- Fe₂Co₃NiGaSi (Pmn2₁, #31), (010) slab: ML-RPBE adsorption energy of O by RPBE 0.04 eV
- Be₂Ge₂As₃P (C2, #5), Ge-site Al: ML-HSE06 (remark: further charges may be stable) transition level above valence band (0/-1) 0.03 eV